Values estimated by a neural network for materials that may not exist (not calculations)

ML-r2SCAN+rVV10 gives the TiS2–SnO monolayer interface a unrelaxed work of separation of 0.2 J/m².
ML-r2SCAN+rVV10 predicts that monolayer GaS on PdTe2 has a unrelaxed work of separation of 0.2 J/m².
ML-r2SCAN+rVV10 predicts that the Rh(110)–BiOI monolayer interface has a unrelaxed work of separation of 1.1 J/m².
ML-r2SCAN+rVV10 predicts that monolayer WS2 on IrTe2 has a unrelaxed work of separation of 0.3 J/m².